These calculated values have been blurred a little, so none is exact

HfO₂ (Pca2₁), Ta-on-Hf substitution complexed with an Y-on-Hf substitution (TaHf–YHf) | approximate hybrid DFT (HSE06) (remark: some electrons of Ta_Hf–Y_Hf(-5) may be the host's own; Ta_Hf–Y_Hf(-5) may not be converged; some electrons of Ta_Hf–Y_Hf(-6) may be the host's own; Ta_Hf–Y_Hf(-6) may not be converged) | (5−/6−) level relative to the valence band maximum 5.67 eV